ML estimates for materials that may not exist

crystal, space group, functional, resistivity ρ at 300 K [uOhm cm]
orthorhombic VNi8B6, Immm, ML-DFT-r2SCAN, 37.5